Source of all values: a machine-learned model estimating the named method's output, not calculations or measurements. Some random noise has been added.

For reference, the surrogate r2SCAN segregation energy (final minus initial energy as the dopant leaves the semiconductor interior for the best interface site) for Be on the Si sublattice at the interface between Ga and Si(001) (remark: an idealized interface) is about -0.6 eV.
Note that the surrogate r2SCAN interfacial dopant segregation energy for substitutional Bi at the Ag3Sn/Ge(001) interface (remark: an idealized interface) is -1.6 eV.
Turning to vanadium at an interstitial site at the junction of Be and Si(110) (remark: an idealized interface), the surrogate r2SCAN bulk-to-interface transfer energy (dopant energy at the best interface site minus that in the semiconductor) amounts to -2.3 eV.
For a single Cl interstitial at the buried interface of RhSi (FeSi type)-covered SiGe(001) (remark: an idealized interface), the segregation energy (final minus initial energy as the dopant leaves the semiconductor interior for the best interface site) at the surrogate r2SCAN level of theory is -2.3 eV.
The segregation energy for substitutional Se on the Si site at the interface of amorphous In0.9P0.1O1.6 on Si(001) (remark: an idealized interface; a learned potential made the glass), according to surrogate r2SCAN, is -1.3 eV.
The interface segregation energy (referenced to the dopant inside the semiconductor, negative if the best interface site attracts it) that surrogate r2SCAN assigns to interstitial Ni at the junction of ScGe and SiGe(001) (remark: an idealized interface) is -1.04 eV.
